Estimates, from a fitted model

For each compound: ML-estimated Knoop hardness [HV]; ML-estimated formation enthalpy [eV/atom]; ML-estimated average volume per atom [Å³]; ML-estimated Young's modulus [GPa]; ML-estimated Debye temperature θ_D [K]
Fe1.7Ru0.3P | 915 -0.50 11.43 250 476
cubic Ir0.04Pt0.96 (Fm-3m) | 84 0.05 15.10 168 232
RbSi10 (Im-3) | 775 -0.05 19.52 133 500
LaNi4In | 564 -0.38 15.58 124 291
ZrNi2In5 | 414 -0.34 18.98 133 281
Ni0.4Fe0.28Ru0.12Cr0.2 | 213 -0.04 11.98 227 432
C3Mo | 3475 0.01 8.88 498 870
CeZrTiNbVSi5 | 1033 -0.75 16.83 227 456
CdNi21As20 | 537 -0.32 14.43 142 336
Mn2Mo3 | 879 0.01 14.11 252 404
Sc2TiB2Mn5 | 1106 -0.41 12.88 221 522
Nb0.28Mn2.72 | 766 -0.08 12.98 196 430
Sb0.8As0.2 | 96 -0.03 28.5 60 206
DyNi2In | 415 -0.45 17.30 119 276
V0.458Cd1.832Cr0.3Ti0.41O5 | 491 -1.97 13.28 99 359
GdNi3B | 640 -0.46 12.67 175 353